Estimates, from a fitted model

Columns: ML-estimated lattice constant a [Å]; ML-estimated Debye temperature Θ_D [kelvin]; ML-estimated volume per atom [Å³/atom]; ML-estimated shear modulus μ [GPa]; ML-estimated bulk modulus [GPa]
MnSn2Te4 (space group R-3m) 4.371 166 30 17 31.7
Mo4KSe8 (space group I4/m, tetragonal) 9.84 206 22 24 46.5
Ca8P4H2O (space group I4/mmm, tetragonal) 5.094 409 21 37 54
V6Gd2Ba3H6O18 (space group R-3, rhombohedral) 5.651 389 11.9 45 85
LuEr2ClO4 (space group P4/mmm, tetragonal) 4.497 318 15.7 46 96
SbIPt (space group F-43m, cubic) 7.75 150 29 17 42.2
LaRhGe (space group P-62m) 6.53 240 21 32 99
MgCsCO3F (space group P-62m, hexagonal) 5.814 366 14.5 29 55
MnRb5P2 (space group P63/mmc, hexagonal) 6.84 147 37 6.8 16.1
ScTi (space group P63/mmc) 3.011 363 21 34 73
GaBaSbN2O7 (space group I41/a, tetragonal) 7.65 289 14.1 23 51
Cr2.67Pt3.33As (space group P4/mmm, tetragonal) 3.974 272 14.7 69 191
FeAs0.5Sb0.5 (space group P63/mmc) 4.156 333 15.6 61 92
PbNb6K2Cl18 (space group R-3, rhombohedral) 9.45 194 24 13 26.3
BiGaSrO3H2 (space group P63/m, hexagonal) 6.84 269 14.7 26 52
SeRh2Si2 (space group I4/mmm, tetragonal) 4.264 348 15.6 65 144
AgCr4LaO14 (space group I4, tetragonal) 9.73 293 14.9 18 53
Ba0.95Sr2.05MgNb2O9 (space group P-3m1, trigonal) 5.314 472 13.2 80 135
F0.47V0.53 (space group Im-3m, cubic) 4.743 409 11.9 44 91
Sr2CuTe0.75S0.25O6 (space group I4/m, tetragonal) 5.600 388 12.5 49 120
Gd1.8Nd0.2O3 (space group Ia-3, cubic) 11.29 371 15.9 59 135
LuCd0.85Ni4I0.15 (space group F-43m, cubic) 7.22 309 14.4 57 142
TmNaSe2 (space group R-3m, rhombohedral) 4.070 246 25 28 42.8
La1.34Gd0.06Sr1.2Ca0.4Mn2O7 (space group I4/mmm) 3.999 461 12.5 74 142
TaAgNaBO5 (space group P4/nmm, tetragonal) 6.45 349 12.2 40 105
BiMoCs (space group P4/nmm, tetragonal) 5.343 119 36 12 21.0
Eu0.6Al0.4Ga2 (space group P6/mmm) 4.422 273 21 34 55
TmGe2Pt2 (space group I4/mmm, tetragonal) 4.269 195 17.9 28 148
VAgN2 (space group R-3m) 3.205 396 11.6 61 159
Gd0.3Sm0.7CuZnAs2 (space group P-3m1, trigonal) 4.121 286 19.8 43 72
Ba2SrTeO6 (space group R-3, rhombohedral) 6.78 363 15.9 49 109
Ti2Na2GeCl2O8 (space group I41/amd, tetragonal) 7.23 398 14.7 28 54